According to ML-DFT-r2SCAN, BeSnSiO5 [P21/m] has a static relative permittivity of 7.8.

According to ML-DFT-r2SCAN, magnesium cyanamide [P6_3/mmc] has a static relative permittivity of 7.5.

According to ML-PBEsol+U, Rb5NpO6 [P3] has a static relative permittivity of 9.9.

According to ML-DFT-r2SCAN, BaBiO2H [Cmcm] has a static relative permittivity of 15.0.

According to ML-r2SCAN+U and PBEsol+U, MnTiVSe4 [Cm] has a static relative permittivity of 28.7.

At the ML-DFT-r2SCAN level, PrIn3S6 [P21/m] shows a static relative permittivity of 21.2.

According to ML-DFT-r2SCAN, La12SnO20 [I23] has a static relative permittivity of 24.2.

According to ML-DFT-r2SCAN, Li2CdTiO4 [I-4m2] has a static relative permittivity of 68.

At the ML-DFT-r2SCAN level, magnesium phosphate-III shows a static relative permittivity of 6.33.

According to ML-DFT-r2SCAN, ordered ZnGe0.5Si0.5N2 [P2_1] has a static relative permittivity of 9.6.

According to ML-DFT-r2SCAN, LiTaO2 [P63/mmc] has a static relative permittivity of 14.0.

At the ML-r2SCAN and HSE06 level, Gd3Al2B3O12 [P-1] shows a static relative permittivity of 13.0.

According to ML-r2SCAN0, beryllium bromide [P3_121] has a static relative permittivity of 4.17.

At the ML-DFT-r2SCAN level, In2TiO5 [Cmcm] shows a static relative permittivity of 18.9.

At the ML-r2SCAN+U and HSE06 level, LaCu3Al4O12 [Im-3] shows a static relative permittivity of 13.4.

According to ML-r2SCAN+U and HSE06, Cu12Ti5O16 [I23] has a static relative permittivity of 10.8.